Rough figures, taken from calculations and perturbed at random

crystal; space group; case; functional; remark; result
wurtzite gallium mononitride; P6_3mc, no. 186; nearest-neighbor S(N)–Cd(Ga) pair; approximate HSE06; -; binding energy of the complex (neutral defects, positive = bound) 3.52 eV
HfZrO4; Pc; F on O's site next to a vacancy of O, an ordered alloy; approximate HSE06; -; binding energy of the complex (neutral defects, positive = bound) 0.41 eV
2H-tungsten(IV) selenide; -; nearest-neighbor H(i)–O(Se) pair; approximate HSE06; -; binding energy of the complex (neutral defects, positive = bound) -0.25 eV
2H-moly disulfide; P6_3/mmc, no. 194; nearest-neighbor V(Mo)–V(Mo) pair; approximate HSE06; v_Mo–v_Mo can rearrange into a lower defect; binding energy of the complex (neutral defects, positive = bound) 2.66 eV
wurtzite AlN; P63mc; Ti on Al's site next to Zr on Al's site; approximate HSE06; -; binding energy of the complex (neutral defects, positive = bound) 0.68 eV
α-quartz SiO2; P3221; Sn on Si's site next to a vacancy of O; approximate HSE06; Sn_Si–v_O(+2) may not be converged; binding energy of the complex (Fermi level at the valence band maximum, positive = bound) 0.88 eV
monoclinic zirconium(IV) oxide; P2_1/c, no. 14; nearest-neighbor V(O)–Ta(Zr) pair; approximate HSE06; -; binding energy of the complex (neutral defects, positive = bound) 0.51 eV
sapphire (aluminum(III) oxide); -; nearest-neighbor Zn(Al)–F(O) pair; approximate HSE06; -; binding energy of the complex (neutral defects, positive = bound) 8 eV
β-carborundum; -; nearest-neighbor V(C)–B(C) pair; approximate HSE06; -; binding energy of the complex (neutral defects, positive = bound) 1.89 eV
zinc blende ZnTe; -; nearest-neighbor V(Zn)–N(Te) pair; approximate HSE06; N_Te–v_Zn can rearrange into a lower defect; binding energy of the complex (N(Te)′ + V(Zn)′′ → (N(Te)–V(Zn))′′′, positive = bound) -1.44 eV
diamond cubic Si; Fd-3m; C on Si's site next to Pt on Si's site; approximate HSE06; -; binding energy of the complex (Fermi level at the conduction band minimum, positive = bound) 0.44 eV
cubic scandium sesquioxide; -; nearest-neighbor H(i)–F(O) pair; approximate HSE06; -; binding energy of the complex (Fermi level at the host's own trapped hole's level, positive = bound) -0.27 eV
zinc-blende GaSb; F-43m; Ga on Sb's site next to a vacancy of Sb; approximate HSE06; "Ga_Sb–v_Sb(0) may not be converged; Ga_Sb–v_Sb can rearrange into a lower defect; Ga_Sb(-1) may not be converged; v_Sb can rearrange into a lower defect"; binding energy of the complex (Ga(Sb)′ + V(Sb)^• → (Ga(Sb)–V(Sb))^×, positive = bound) 0.48 eV
hafnon (hafnium(IV) silicate); -; nearest-neighbor V(O)–F(O) pair; approximate HSE06; -; binding energy of the complex (F(O)^• + V(O)^× → (F(O)–V(O))^•, positive = bound) 0.47 eV
tetragonal rutile tin(IV) oxide; -; nearest-neighbor V(O)–Al(Sn) pair; approximate HSE06; -; binding energy of the complex (Al(Sn)′ + V(O)^•• → (Al(Sn)–V(O))^•, positive = bound) 1.17 eV
monoclinic hafnium(IV) oxide; -; nearest-neighbor Mg(Hf)–C(O) pair; approximate HSE06; -; binding energy of the complex (C(O)′′ + Mg(Hf)′′ → (C(O)–Mg(Hf))′′′′, positive = bound) -1.47 eV
alpha-quartz germanium(IV) oxide; P3_121, no. 152; nearest-neighbor Si(Ge)–N(O) pair; approximate HSE06; -; binding energy of the complex (N(O)^• + Si(Ge)^× → (N(O)–Si(Ge))^•, positive = bound) 0.09 eV
zinc blende gallium monoarsenide; F-43m, no. 216; nearest-neighbor Si(As)–In(Ga) pair; approximate HSE06; -; binding energy of the complex (Fermi level at the conduction band minimum, positive = bound) -0.02 eV
alpha-beryllium monoxide; -; nearest-neighbor V(Be)–V(Be) pair; approximate HSE06; "v_Be–v_Be(-4) may not be converged; v_Be–v_Be can rearrange into a lower defect"; binding energy of the complex (Fermi level in the middle of the gap, positive = bound) -2.6 eV
α-SnO; P4/nmm; K on Sn's site next to a vacancy of Sn; approximate HSE06; -; binding energy of the complex (neutral defects, positive = bound) 0.27 eV
zinc blende SiGe; -; nearest-neighbor H(i)–P(Si) pair, an ordered alloy; approximate HSE06; P_Si(+1) can rearrange into a lower defect; binding energy of the complex (P(Si)^• + H(i)′ → (P(Si)–H(i))^×, positive = bound) 0.49 eV
β-gallium sesquioxide; -; nearest-neighbor Ga(i)–Ca(Ga) pair; approximate HSE06; -; binding energy of the complex (Ca(Ga)′ + Ga(i)^••• → (Ca(Ga)–Ga(i))^••, positive = bound) 1.46 eV
cubic zinc monoselenide; -; nearest-neighbor V(Zn)–Al(Zn) pair; approximate HSE06; -; binding energy of the complex (Al(Zn)^• + V(Zn)′ → (Al(Zn)–V(Zn))^×, positive = bound) 0.53 eV
zinc-blende GaP; F-43m; O on P's site next to Te on P's site; approximate HSE06; the host may rearrange around O_P–Te_P(0); binding energy of the complex (O(P)′ + Te(P)^• → (O(P)–Te(P))^×, positive = bound) 1.44 eV